Surrogate-model predictions

Compound & Space group & Case & Theory & Migration barrier [eV] \\
\hline
AlAs & F-43m & Co migration by the interstitial mechanism, zinc-blende, charge 0 & ML-HSE06 & 0.42 \\
zinc-blende ZnTe & - & interstitial Pd ($\mathrm{Pd_{i}}$) diffusion, q=0 & ML-estimated HSE06 & 0.4 \\